Approximate values from a learned model for real and hypothetical materials (not first-principles results)

[ML-r2SCAN] CsMgCa3P3 (space group Pmm2): electron band mass = 0.49 m_e
[ML-r2SCAN] ordered Ba₀.₅Sr₁.₅Pb (space group Pmc2₁): electron band mass = 0.165 m_e
[ML-r2SCAN] LaTiClF₆ (space group C222₁): electron band mass = 23.4 m_e
[ML-r2SCAN] BaCdTi2O6 (space group Pmc21): electron band mass = 1.36 m_e